ML estimates for real and hypothetical materials.

With ML-r2SCAN+rVV10, we obtain for amorphous In92P8 oxide (remark: a learned potential made the glass) a density ρ of 6.55 g/cc.
With ML-DFT (r2SCAN), we obtain for amorphous Fe78B15Co7 (remark: a learned potential made the glass) a density ρ of 7.51 g/cc.
Calculations on amorphous Hf59Si41 oxynitride with 14% N with ML-r2SCAN+rVV10 (remark: a learned potential made the glass) yield a density ρ of 6.70 g/cc.
With ML-r2SCAN+rVV10, we obtain for Ge9Si91 glass (remark: a learned potential made the glass) a density ρ of 3.83 g/cc.